Surrogate-model predictions

crystal, functional, remark, W_sep [J m⁻²]
silver(001) deposited on aluminum fluoride (10−10), ML-predicted r²SCAN+rVV10, this method failed a lab check: a work of adhesion's change between two substrates, 0.25
lithium bromide (100) (Fm-3m) covered by bismuth oxytelluride (101) (I4/mmm), ML-predicted r²SCAN+rVV10, -, 0.32
triiron silicide (111) (Fm-3m) covered by Zr5Al3C(0001) (P6_3/mcm), ML-predicted r²SCAN+rVV10, -, 3.83
Fm-3m Ag(110) on Cmc21 MoP2(010), ML-predicted r²SCAN+rVV10, -, 1.48
trimolybdenum silicide (111) (Pm-3n) covered by sodium(111) (Im-3m), ML-predicted r²SCAN+rVV10, -, 1.41
RbDyS2(10-11) (R-3m) covered by zinc silicon arsenide (110) (I-42d), ML-predicted r²SCAN+rVV10, -, 0.52
Ca4Sb2O(001) (I4/mmm) covered by titanium monoselenide (10-10) (P6_3/mmc), ML-predicted r²SCAN+rVV10, this method failed a lab check: work of separation, 0.45
Pm-3m ZrIr3(111) on P6/mmm YB2(10-11), ML-predicted r²SCAN+rVV10, -, 3.9